Sr6HoLa(BO3)6 (R-3); ML-r²SCAN; intensity of the strongest IR band 7134 km/mol
GaTaCl6 (#148); ML-r²SCAN+rVV10 and r²SCAN; intensity of the strongest IR band 1024 km/mol
TlNbO4 (#13); ML-r²SCAN; intensity of the strongest IR band 1639 km/mol
Sr3In2As4 (Pnnm); ML-r²SCAN+rVV10 and r²SCAN; intensity of the strongest IR band 510 km/mol
ZrNb2O6 (Cm); ML-r²SCAN+U and HSE06; intensity of the strongest IR band 2306 km/mol
CaInAsO (#186); ML-r²SCAN; intensity of the strongest IR band 921 km/mol
SrCa3Be12O16 (#65); ML-r²SCAN; intensity of the strongest IR band 3614 km/mol
CaHg2F6 (#189); ML-r²SCAN; intensity of the strongest IR band 833 km/mol
RbYSe2 (#194); ML-r²SCAN+U and HSE06; intensity of the strongest IR band 690 km/mol
Ba3Y3Sc3C2O16 (P21/c); ML-r²SCAN; intensity of the strongest IR band 3374 km/mol
KDy2CuSe4 (#63); ML-r²SCAN+rVV10 and r²SCAN; intensity of the strongest IR band 500 km/mol
Mg2ZnTe2S (#36); ML-r²SCAN; intensity of the strongest IR band 329 km/mol